{"compound": "Lu4Zr3O12", "space_group": "P-1", "method": "ML-r2SCAN+rVV10", "bulk elastic modulus [GPa]": 186}
{"compound": "GaHfN2", "space_group": "Cmcm", "method": "ML-r²SCAN", "bulk elastic modulus [GPa]": 197}
{"compound": "K6La3Al10Si5Pt9", "space_group": "R3", "method": "ML-r²SCAN", "bulk elastic modulus [GPa]": 50.4}
{"compound": "BaNb4Se5S4", "space_group": "Cmcm", "method": "ML-r2SCAN+rVV10", "bulk elastic modulus [GPa]": 41.9}
{"compound": "Ti2NiPt9", "space_group": "P4/mmm", "method": "ML-r²SCAN", "bulk elastic modulus [GPa]": 254}
{"compound": "TlAgZn2B2Se6", "space_group": "I222", "method": "ML-r²SCAN", "bulk elastic modulus [GPa]": 44.7}
{"compound": "NdAlO3", "space_group": "I4/mcm", "method": "ML-r²SCAN", "bulk elastic modulus [GPa]": 212}
{"compound": "GeSi23O48", "space_group": "C2", "method": "ML-r²SCAN", "bulk elastic modulus [GPa]": 41.0}
{"compound": "TlAmTe2", "space_group": "R-3m", "method": "ML-r2SCAN+rVV10", "bulk elastic modulus [GPa]": 32.5}
{"compound": "La6NaSb2", "space_group": "P-62m", "method": "ML-r²SCAN", "bulk elastic modulus [GPa]": 38.0}
{"compound": "LaPd4Au2Al", "space_group": "P-6m2", "method": "ML-r²SCAN", "bulk elastic modulus [GPa]": 128}
{"compound": "Hf(SO4)2·4H2O", "space_group": "Fddd", "method": "ML-r2SCAN+rVV10", "bulk elastic modulus [GPa]": 55}
{"compound": "NaHoTi2O6", "space_group": "Pmn21", "method": "ML-r²SCAN", "bulk elastic modulus [GPa]": 178}
{"compound": "MgBi2O5", "space_group": "Pbca", "method": "ML-r²SCAN", "bulk elastic modulus [GPa]": 101}
{"compound": "K4MnMo4O15", "space_group": "P-3", "method": "ML-r²SCAN", "bulk elastic modulus [GPa]": 34.8}
{"compound": "Ba5W4SbO8F21", "space_group": "P1", "method": "ML-r²SCAN", "bulk elastic modulus [GPa]": 41.2}